Cmcm TlI(010) on P-3m1 La2O2Se(0001)
functional: ML-r2SCAN+rVV10 with HSE06 band edges
valence band offset (film relative to the substrate): -0.28 eV